Calculated results with some random noise added

m-HfO2, complex of an Y atom occupying a Hf site and a vacant O site | approximate HSE06 | binding energy (attraction positive) for Y_Hf(-1) + v_O(+2) → Y_Hf–v_O(+1) 1.09 eV
diamond cubic Si (Fd-3m), Pt occupying one Si site directly beside a single Sn atom replacing Si | approximate HSE06 | binding energy (attraction positive) for Pt_Si(0) + Sn_Si(0) → Pt_Si–Sn_Si(0) 0.18 eV
zinc-blende GaAs, Se on As's site next to a vacancy of Ga | approximate HSE06 (remark: v_Ga can rearrange into a lower defect) | binding energy (positive if they attract) (Se_As(+1) + v_Ga(-2) → Se_As–v_Ga(-1)) 1.37 eV
α-Al2O3 (R-3c), C on O's site | approximate HSE06 (remark: C_O(+4) may not be converged) | +4/+3 level, VBM-referenced 1.21 eV